Estimated by a model fitted to DFT

At the ML-predicted HSE06 level, a complex of C at an Al site and a N vacancy in wurtzite AlN (remark: shallow levels aren't counted) shows a ε(+1/0) − E_V of 3.19 eV.
According to ML-predicted HSE06, a Mg atom occupying a Hf site paired with substitutional P on the Hf sublattice in HfO2 [Pca21] (remark: shallow levels aren't counted) has a -3/-5 ionization level above the VBM of 5.39 eV.